Q: What does ML-r²SCAN give for Li2BeZn2Cd3NiO8 in I-42m?
A: The maximum longitudinal piezoelectric coefficient d33* is 9.6 pC/N.

Task: estimate the ML-r²SCAN result for BeZnSe2 (beryllium zinc selenide) in P-4m2.
Answer: maximum longitudinal piezoelectric coefficient d33* 1.1 pC/N

Task: estimate the ML-r2SCAN+U and HSE06 result for NiAlCrO4 (nickel aluminum chromium oxide) in P1.
Answer: maximum longitudinal piezoelectric coefficient d33* 1.4 pC/N

Q: What does ML-r2SCAN and PBEsol+U give for MnZn4Se4S in Imm2?
A: The maximum longitudinal piezoelectric coefficient d33* is 0.8 pC/N.